Estimated by a model fitted to DFT

Calculations on one Cl atom in place of a host N atom in the first coordination shell of substitutional Sc on the Al site in wurtzite AlN with ML-HSE06 (remark: shallow levels aren't counted) yield a +2/+1 thermodynamic level (from VBM) of 4.49 eV.
Calculations on a complex of a Be_i interstitial and a Mn atom at an interstitial site in monoclinic HfO2 [P21/c] with ML-estimated HSE06 (remark: shallow levels aren't counted) yield a transition level above valence band (-1/-3) of 5.64 eV.
With ML-HSE06, we obtain for the nearest-neighbour configuration of Mg occupying one Si site and the I-on-C substitution in 4H-SiC [P63mc] (remark: shallow levels aren't counted) a 0/-1 level, VBM-referenced of 2.68 eV.
Calculations on Al occupying one Zr site and Si on the Zr sublattice side by side in Hf0.5Zr0.5O2 in hafnia's polar orthorhombic form, with Hf and Zr in alternate (001) planes with estimated HSE06 (remark: shallow levels aren't counted) yield a ε(+2/+1) referenced to the valence band edge of 0.57 eV.
Calculations on As on O's site next to P on Si's site in α-quartz SiO2 with ML-HSE06 (remark: shallow levels aren't counted) yield a position of the +3/+2 level above the VBM of 0.4 eV.
With ML-predicted HSE06, we obtain for the K_Al-Si_Al complex in α-Al2O3 [R-3c] (remark: shallow levels aren't counted) a +3/+2 charge-state transition energy above the VBM of 0.01 eV.
With ML-estimated HSE06, we obtain for a complex of a La atom occupying a Ga site and a N vacancy in wurtzite GaN (remark: shallow levels aren't counted) a thermodynamic +1/0 level above the valence band of 2.77 eV.
With ML-estimated HSE06, we obtain for the Li_In-O_i complex in bixbyite In2O3 (remark: shallow levels aren't counted) a +2/+1 level, VBM-referenced of 0.53 eV.
With ML-HSE06, we obtain for substitutional S on the O sublattice next to a F atom at an interstitial site in monoclinic ZrO2 (remark: shallow levels aren't counted) a +3/+1 level, VBM-referenced of 1.6 eV.
With ML-HSE06, we obtain for the Zn vacancy adjacent to a single Ba atom replacing Zn in InGaZnO4 [P2/m] (an ordered alloy) (remark: shallow levels aren't counted) a -1/-2 level, VBM-referenced of 1.46 eV.
With ML-predicted HSE06, we obtain for Al on Si's site next to interstitial O in β-Si3N4 [P63/m] (remark: shallow levels aren't counted) a transition level for +1/0 relative to the VBM of 0.15 eV.
Calculations on the first-neighbour pair formed by Hf at a site normally held by B and O occupying one N site in h-BN [P63/mmc] with ML-HSE06 (remark: shallow levels aren't counted) yield an energy of the +1/0 transition above the valence band top of 2.91 eV.
With ML-HSE06, we obtain for P at a site normally held by Ge directly beside Ga occupying one O site in quartz-type GeO2 (remark: shallow levels aren't counted) a 0/-2 ionization level above the VBM of 5.35 eV.
With ML-predicted HSE06, we obtain for As at a La site next to Ca substituting for La in rhombohedral LaAlO3 [R-3c] (remark: shallow levels aren't counted) a E(+1/-1) − E_VBM of 2.52 eV.
With estimated HSE06, we obtain for Sn on the Ga sublattice and Nb at a site normally held by Ga side by side in β-Ga2O3 [C2/m] (remark: shallow levels aren't counted) a thermodynamic +3/+2 level above the valence band of 2.46 eV.
With estimated HSE06, we obtain for a C atom occupying an O site next to Ge in place of one Y atom in bixbyite Y2O3 (remark: shallow levels aren't counted) a 0/-1 charge-state transition energy above the VBM of 3.54 eV.